Estimates for ideal, clean interfaces

Formula	Functional	Remark	Ideal work of separation [J/m^2]
K(110) deposited on ZnWO4(010)	estimated r2SCAN+rVV10	this method failed a lab check: a work of adhesion's change between two substrates	0.8